Values estimated by a neural network for possibly hypothetical materials.

ML-r2SCAN+rVV10 run on Hf₀.₅₃H₀.₂₅O₀.₁₃B₀.₀₉ glass (mass density 1.870 g cm⁻³) (remark: a learned potential made the glass) finished: formation energy per atom (E_form) = -1.02 eV atom⁻¹
ML-r2SCAN+rVV10 run on Si₀.₈₆Mg₀.₀₇Y₀.₀₇Ox glass (remark: a learned potential made the glass) finished: formation energy per atom (E_form) = -3.02 eV atom⁻¹
ML-RPBE run on shandite-type Pd₃Pb₂S₂ (0001) finished: RPBE adsorption energy of N = 2.00 eV
ML-r2SCAN+rVV10 with HSE06 band edges run on Fm3̄m Rb₂PtCl₆(111)/F4̄3m SiGe(110) heterostructure finished: VBM of Rb₂PtCl₆ relative to SiGe = -1.81 eV
ML-DFT-HSE06 run on Cs₃AgO₂ [Pnnm, no. 58] finished: predicted band gap = 2.82 eV
ML-r2SCAN with hybrid band edges run on MoTe₂ monolayer covered by a-Zr₀.₈Al₀.₂O₁.₉ (remark: a learned potential made the glass; this method failed a lab check) finished: CBM of Zr₀.₈Al₀.₂O₁.₉ relative to MoTe₂ = 1.40 eV
ML-r2SCAN+rVV10 with HSE06 band edges run on MgCd₄S₅ [R3m, no. 160], cadmium-on-magnesium antisite defect, growth conditions most conducive to defect formation (remark: further charges may be stable) finished: defect formation energy with E_F halfway between the VBM and CBM = -0.09 eV
ML-r2SCAN with HSE06's shift run on amorphous Ta57Hf29Y10Al4 oxide (remark: a learned potential made the glass; this method failed a lab check) finished: predicted Tauc bandgap E_g = 4.82 eV
ML-DFT-r2SCAN run on Na₂Y₂B₂TeO₁₀ [P2₁/c, no. 14] finished: electron band mass = 0.76 m_0
ML-DFT-HSE06 run on GeSiS4 [I-4], N on S's site (remark: further charges may be stable) finished: (-/0) charge transition level above the VBM = 1.18 eV
ML-r2SCAN with HSE06 band edges run on IrTe₂ contact on Si(001), with Al segregated at the interface (remark: this method failed a lab check) finished: n-SBH = 0.58 eV
ML-HSE06 with spin–orbit coupling run on Ga₀.₅In₀.₅As–Al₀.₄₃₇₅In₀.₅₆₂₅As heterointerface grown on In₀.₅₅₅Ga₀.₄₄₅As(001) (remark: this method failed a lab check) finished: VBM of In₀.₅Ga₀.₅As relative to In₀.₅₆₂₅Al₀.₄₃₇₅As = 0.24 eV